A fitted model's guesses (not calculations)

## MnPt9Sn2 in P4/mmm
ML-r²SCAN results
cohesive energy: 5.51 eV atom⁻¹

## BaMgSi2Sb2As2 in I-4
ML-r²SCAN results
T_D derived from the average phonon frequency: 333 K